1. Sc6Ge2BiTe3 (space group P4/mmm, #123): ML-r2SCAN+rVV10 Drude plasma frequency 2.82 eV